Surrogate-model predictions

Q: What does ML-estimated r2SCAN+rVV10 give for the NbAs(001)/La2Sn2O7(100) interface (remark: this method failed a lab check: work of separation)?
A: The interfacial work of separation is 3.25 J/m².

Q: What does ML-estimated r2SCAN+rVV10 give for the FeSi2(010)/SrSi6N8(010) interface?
A: The interfacial work of separation is 1.54 J/m².